Estimates for ideal, clean interfaces

Task: estimate the ML-r2SCAN+rVV10 result for Cu2SnTe3(101) on a NiTe2(0001) substrate.
Answer: work of separation W_sep 0.54 J/m2

Task: estimate the ML-r2SCAN+rVV10 result for Cu(111) on a SiO2(101) [I-42d] substrate (remark: this method failed a lab check: work of separation).
Answer: work of separation W_sep 1.73 J/m2

Q: What does ML-r2SCAN+rVV10 give for Ir2Si(100) on an AlTi4N3(0001) substrate?
A: The work of separation W_sep is 5.89 J/m2.

Q: What does ML-r2SCAN+rVV10 give for ThSe(100) on a RuO2(110) substrate?
A: The work of separation W_sep is 4.22 J/m2.

Q: What does ML-r2SCAN+rVV10 give for Ta(110) on a B2O3(01-11) substrate (remark: this method failed a lab check: work of separation)?
A: The work of separation W_sep is 1.01 J/m2.

Q: What does ML-r2SCAN+rVV10 give for ThN(110) on an AlN(11-20) substrate (remark: this method failed a lab check: work of separation)?
A: The work of separation W_sep is 1.68 J/m2.

Task: estimate the ML-r2SCAN+rVV10 result for Co2Si(001) on a NiB(010) substrate.
Answer: work of separation W_sep 3.32 J/m2

Q: What does ML-r2SCAN+rVV10 give for ZrRh3(100) on a CaCd2Sb2(0001) substrate (remark: this method failed a lab check: work of separation)?
A: The work of separation W_sep is 2.67 J/m2.